Estimated by a model fitted to DFT

Calculations on the V$_{3}$Sb(110) [Pm$\bar{3}$n]/ZnWO$_{4}$(010) [P2/c] interface with surrogate r2SCAN+rVV10 (remark: this method failed a lab check: work of separation) yield a work of separation of 2.4 J/m². With surrogate r2SCAN+rVV10, we obtain for the ZrSi$_{2}$(001) [Cmcm]/Sb$_{2}$Te$_{3}$(0001) [R$\bar{3}$m] interface (remark: this method failed a lab check: work of separation) a work of separation of 0.7 J/m². With surrogate r2SCAN+rVV10, we obtain for Pm-3m ThRh3(100) on P4/nmm PbClF(001) (remark: this method failed a lab check: work of separation) a work of separation of 1.2 J/m². Calculations on the La$_{2}$Pd$_{2}$O$_{5}$(100) [P4$_{2}$/m]/ScAl$_{3}$C$_{3}$(0001) [P6$_{3}$/mmc] interface with surrogate r2SCAN+rVV10 yield a work of separation of 2.2 J/m². With surrogate r2SCAN+rVV10, we obtain for the Mo$_{2}$N(100) [I4$_{1}$/amd]/LaNbO$_{4}$(010) [C2/c] interface (remark: this method failed a lab check: work of separation) a work of separation of 1.1 J/m². With surrogate r2SCAN+rVV10, we obtain for the C(110) [Fd$\bar{3}$m]/Ga$_{2}$O$_{3}$(10$\bar{1}$1) [R$\bar{3}$c] interface a work of separation of 2 J/m². Calculations on the Al(110) [Fm$\bar{3}$m]/WSi$_{2}$(101) [I4/mmm] interface with surrogate r2SCAN+rVV10 yield a work of separation of 2.2 J/m². With surrogate r2SCAN+rVV10, we obtain for the RbHoSe$_{2}$(10$\bar{1}$1) [R$\bar{3}$m]/RbNdS$_{2}$(10$\bar{1}$1) [R$\bar{3}$m] interface a work of separation of 0.7 J/m². Calculations on the HfH$_{2}$(112) [I4/mmm]/AgSbF$_{6}$(110) [Ia$\bar{3}$] interface with surrogate r2SCAN+rVV10 (remark: this method failed a lab check: work of separation) yield a work of separation of 3.5 J/m². With surrogate r2SCAN+rVV10, we obtain for the Nb(100) [Im$\bar{3}$m]/BaS$_{3}$(001) [P$\bar{4}$2$_{1}$m] interface (remark: this method failed a lab check: work of separation) a work of separation of 3.9 J/m². Calculations on Pm-3m TmAu(100) on P4/mmm Ca3BN3(110) with surrogate r2SCAN+rVV10 (remark: this method failed a lab check: work of separation) yield a work of separation of 1.6 J/m². Calculations on the NiSi$_{2}$(111) [Fm$\bar{3}$m]/ScGe(001) [Cmcm] interface with surrogate r2SCAN+rVV10 yield a work of separation of 1.9 J/m². Calculations on the InP(110) [F$\bar{4}$3m]/SnS(100) [Pnma] interface with surrogate r2SCAN+rVV10 yield a work of separation of 0.3 J/m². Calculations on Fd-3m MgCu2(111) on P42/nmc HgI2(001) with surrogate r2SCAN+rVV10 (remark: this method failed a lab check: work of separation) yield a work of separation of 1.3 J/m². With surrogate r2SCAN+rVV10, we obtain for the PrBr$_{3}$(10$\bar{1}$0) [P6$_{3}$/m]/PbI$_{2}$(0001) [P6$_{3}$mc] interface a work of separation of 0.2 J/m². Calculations on the LaRu$_{2}$(100) [Fd$\bar{3}$m]/Ir$_{3}$Si$_{4}$(100) [Pnma] interface with surrogate r2SCAN+rVV10 yield a work of separation of 4 J/m².